Machine-learning estimates, not calculations

{"compound": "rhombohedral LaAlO3", "system": "Y in place of one Al atom paired with the Al vacancy", "method": "ML-HSE06", "binding energy (positive if they attract) (Y_Al(0) + v_Al(-1) → Y_Al–v_Al(-1)) [eV]": 0.51}
{"compound": "molybdenite (MoS2)", "space_group": "P63/mmc", "system": "Cl_S-Sc_Mo complex", "method": "estimated HSE06", "binding energy (Fermi level at the valence band's top) [eV]": 1.02}
{"compound": "HfSiO4", "space_group": "I41/amd", "system": "Be_Hf-Zn_Hf complex", "method": "ML-estimated HSE06", "binding energy (positive if they attract) (Be_Hf(0) + Zn_Hf(0) → Be_Hf–Zn_Hf(0)) [eV]": 1.24}
{"compound": "rutile SnO2", "system": "nearest-neighbour pair of a single Si atom replacing Sn and Ta at a site normally held by Sn", "method": "ML-predicted HSE06", "binding energy (positive if they attract) (between neutral defects) [eV]": 0.21}
{"compound": "wurtzite GaN", "system": "complex of F on the N site and Y at a Ga site", "method": "estimated HSE06", "neutral binding energy [eV]": 0.8}
{"compound": "bulk 2H-WS2", "system": "complex of Al replacing a W atom and Zn on the W site", "method": "ML-estimated HSE06", "binding energy (positive if they attract) (Al_W(-1) + Zn_W(0) → Al_W–Zn_W(-1)) [eV]": 0.57}
{"compound": "4H-SiC", "system": "substitutional Ga on the C sublattice paired with a Te atom occupying a C site", "method": "estimated HSE06", "binding energy of the complex formed via Ga_C(+1) + Te_C(+2) → Ga_C–Te_C(+3) [eV]": -0.14}
{"compound": "GaP", "system": "Ge in interstitial configuration in charge state -2, zinc-blende", "method": "ML-r2SCAN", "rate-limiting migration barrier [eV]": 1.15}
{"compound": "germanium", "system": "single O atom replacing Ge and one Mo atom in place of a host Ge atom side by side", "method": "ML-estimated HSE06", "remark": "shallow levels aren't counted", "E_C − ε(+2/+1) [eV]": 0.58}
{"compound": "HfO2", "space_group": "Pca21", "system": "migration of interstitial Te, polar orthorhombic, charge 0", "method": "ML-predicted r2SCAN", "migration energy [eV]": 1.23}
{"compound": "zinc-blende InP", "system": "C(P) diffusing via V(P) in the -2 charge state", "method": "ML-predicted r2SCAN", "diffusion barrier [eV]": 2.08}
{"compound": "Si", "space_group": "Fd-3m", "system": "Cu_Si + V_Si complex in charge state -1, diamond-cubic", "method": "ML-HSE06", "migration barrier [eV]": 1.33}